- rhombohedral ZrTa$_2$Mn$_9$ [R$\bar{3}$m], neutral V$_{Mn}$, Mn-rich conditions: ML-r2SCAN E$_{form}$ 1.85 eV